Properties predicted by machine learning for materials that may not exist (not simulated directly):

Compound	Symmetry	System	Functional	Remark	Result
LiIn4AlS8	C2	temp. 300 K	ML-DFT (r2SCAN)	-	lattice thermal conductivity κl in the absence of isotopic disorder 4.4 W/(m·K)
Cs3Cu4Se4	Pbam	-	ML-DFT (r2SCAN)	-	ωp 1.31 eV
Ag2Be13S14	P3m1	(11-20) facet	ML-r2SCAN+rVV10	-	surface formation energy 0.78 J m⁻²
NH4Au(SCN)2	C2/c	-	ML-r2SCAN+rVV10	-	effective mass of electrons 0.87 m0
B9H10N2	P21	-	ML-r2SCAN+rVV10	-	heat of formation -0.16 eV per atom
alpha-MnGa2S4	-	(1 0 0) facet	ML-DFT (r2SCAN)	-	surface formation energy 0.37 J m⁻²
Sr4Cu2O7	P21/c	(1 0 0) facet	ML-r2SCAN+rVV10	-	IP 3.50 eV
Sr26CaO27	Fm-3m	-	ML-DFT (r2SCAN)	-	compression modulus 90 GPa
MgSe/MgSe1−xTex (x = 0.25), coherently strained to (001)-oriented In0.125Al0.875Sb	-	-	ML-HSE06 with spin–orbit coupling	this method failed a lab check	CBM of MgSe0.75Te0.25 relative to MgSe 0.08 eV
Cd4SeS3	Pmn21	H interstitial	an ML model of the study of a defect (r2SCAN, against HSE06's band edges)	further charges may be stable	defect formation energy at mid-gap under the most favorable growth conditions 1.20 eV
monolayer BiOI supported on ZrSiTe	-	-	ML-r2SCAN+rVV10	-	unrelaxed work of adhesion 0.22 J m⁻²
Mg2CdSe3	Cc	Li on the Mg site, growth conditions giving the lowest defect formation energy	ML-r2SCAN+rVV10 with HSE06 band edges	further charges may be stable	formation energy ΔEf with the Fermi level at the center of the bandgap 0.34 eV